Surrogate-model predictions for possibly hypothetical materials (not first-principles results).

Si4GeC2 in Cmcm / ML-DFT-r2SCAN / smallest principal plasma frequency: 1.15 eV
tetragonal ZrNi5Al in P4/mmm / ML-DFT-r2SCAN / smallest principal plasma frequency: 3.11 eV
NbV3O8 in P-6m2 / ML-r²SCAN+rVV10 / smallest principal plasma frequency: 0.37 eV
orthorhombic TaNiAs in Pnma / ML-DFT-r2SCAN / smallest principal plasma frequency: 2.03 eV